Estimates from a network trained on simulations for possibly hypothetical materials (not calculations):

ML-BEEF-vdW, on RPBE's structures run on (120)-oriented ZrZnCd surface (Pnma) finished: adsorption energy of OOH by BEEF-vdW = 2.1 eV
ML-RPBE run on (102)-oriented PbGeAs2 surface (I-42d) finished: adsorption energy of O by RPBE = 0.5 eV
ML-RPBE run on (113)-oriented Ti8PtAu3 surface (P4/mmm) finished: adsorption energy of CO by RPBE = -2.7 eV
an ML model of the study of adsorption in HSE06 (starting from r2SCAN+rVV10's structures) run on Ta4AlC3 (Cm), (010) surface finished: adsorption energy of S by HSE06 = -3.1 eV
an ML model of the study of adsorption in HSE06 (starting from r2SCAN's structures) run on (101)-oriented GdPtGe surface (Pnma) finished: adsorption energy of CH3 by HSE06 = 0.5 eV
ML-RPBE run on (105)-oriented MnCu4GeO2 surface (I-4) finished: adsorption energy of Cl by RPBE = -0.9 eV
ML-RPBE run on NdOs2B2 (Fddd), (010) surface finished: adsorption energy of S by RPBE = -2.5 eV
an ML model of the study of adsorption in HSE06 (starting from r2SCAN's structures) run on (310)-oriented Ba2Sr2Mn2Ga6O15 surface (Cmc21) finished: adsorption energy of N by HSE06 = 1.4 eV